Learned estimates of DFT results for known or invented materials (not calculations).

ML-r2SCAN+rVV10 run on KAgO(110) (I4/mmm) with a NaO(0001) (P-62m) overlayer, fit 2 finished: interface dipole = 0.44 eV
ML-r2SCAN run on ScLa3O6 (space group R-3), at 300 K finished: lattice thermal diffusivity = 2.65 mm²/s
ML-HSE06 run on RuRb2O3 (space group P-62c) finished: estimated least direct gap = 3.30 eV
ML-r2SCAN run on GeTe2O6 (space group C2/c) finished: r2SCAN gap without the coupling = 3.95 eV
ML-r2SCAN+rVV10 run on La4GeSb3 (space group I4/mmm) finished: interband ε2 (5 eV) = 8.8
ML-r2SCAN run on amorphous Co48B27Cr16Al9 (remark: a learned potential made the glass) finished: mean coordination = 12.0
ML-r2SCAN+U run on Ag3Ru2P3O12 (space group R-3), at 300 K finished: median free path (heat carriers) = 2.18 nm
ML-r2SCAN run on Sc8Se (space group I4/mmm) finished: resistivity times mean free path = 27.9 ×10⁻¹⁶ Ω m²